Estimated by a model fitted to DFT

When I4/mmm NbGa3(001) on Cc Cu2SnS3(010) is calculated with estimated r2SCAN+rVV10 (remark: this method failed a lab check: work of separation), the ideal work of separation is 1.53 J/m².
When trigonal MgCl2(0001) on tetragonal YVO4(100) is calculated with estimated r2SCAN+rVV10, the ideal work of separation is 0.26 J/m².
When cubic TiRe(100) on rhombohedral BaSnF6(01-12) is calculated with estimated r2SCAN+rVV10 (remark: this method failed a lab check: work of separation), the ideal work of separation is 2.61 J/m².
We ran estimated r2SCAN+rVV10 on hexagonal Ti2AlN(0001) on cubic Rb3AuO(110) (remark: this method failed a lab check: work of separation) and found that its ideal work of separation is 1.05 J/m².
When orthorhombic LaRh(001) on cubic InP(110) is calculated with estimated r2SCAN+rVV10 (remark: this method failed a lab check: work of separation), the ideal work of separation is 2.07 J/m².
When rhombohedral HgIn(10-14) on rhombohedral NiS(11-20) is calculated with estimated r2SCAN+rVV10, the ideal work of separation is 1.31 J/m².
We ran estimated r2SCAN+rVV10 on tetragonal V8N(100) on cubic BN(110) (remark: this method failed a lab check: work of separation) and found that its ideal work of separation is 3.79 J/m².
We ran estimated r2SCAN+rVV10 on Ni2Si(100) covered by Al(001) (remark: this method has passed no lab check, and failed one on pairs that react) and found that its ideal work of separation is 3.1 J/m².
We ran estimated r2SCAN+rVV10 on Li3PO4(110) covered by Pt(001) (remark: this method failed a lab check: a work of adhesion's change between two substrates) and found that its ideal work of separation is 0.65 J/m².
We ran estimated r2SCAN+rVV10 on cubic NbC(100) on cubic LuPd(110) and found that its ideal work of separation is 2.21 J/m².
We ran estimated r2SCAN+rVV10 on PtSi(111) covered by TiAl(101) (remark: this method has passed no lab check, and failed one on pairs that react) and found that its ideal work of separation is 3.18 J/m².
When Fm-3m LaSb(100) on I-42m V3S(110) is calculated with estimated r2SCAN+rVV10, the ideal work of separation is 1.7 J/m².